Estimates from a network trained on simulations for known or invented materials (not simulated directly)

formula & space group & system & functional & median free path (heat carriers) [nm] \\
\hline
Nb6YMn(AlO3)6 & P-1 & temp. 300 K & ML-r²SCAN+U & 78 \\